# Output of a DFT surrogate for materials that may not exist (not first-principles results)

- B2OS2 (No. 14): ML-r2SCAN electron effective mass 1.21 m_e
- C4H8Cl2O2Sn (No. 14): ML-r2SCAN+rVV10 electron effective mass 2.10 m_e
- In6SeBr14O (No. 2): ML-r2SCAN+rVV10 electron effective mass 0.35 m_e
- Ca3Ti5O12 (No. 15): ML-r2SCAN+U electron effective mass 6.5 m_e
- Ca3GeO4(O2) (No. 36): ML-r2SCAN+rVV10 electron effective mass 1.10 m_e
- B8SbAs7 (No. 216): ML-HSE06 + spin-orbit coupling electron effective mass 0.30 m_e
- Cs5GeP3 (No. 9): ML-r2SCAN electron effective mass 1.39 m_e
- AlV3Se6 (No. 5): ML-r2SCAN+U electron effective mass 2.76 m_e
- Hf2N2Po (P21/m): ML-r2SCAN electron effective mass 0.82 m_e
- C9H11MnN9O2 (No. 15): ML-r2SCAN+rVV10 electron effective mass 8.9 m_e
- CdSb (No. 61): ML-r2SCAN+rVV10 electron effective mass 0.162 m_e
- Cs4AgAuBr2 (No. 139): ML-r2SCAN+rVV10 electron effective mass 0.49 m_e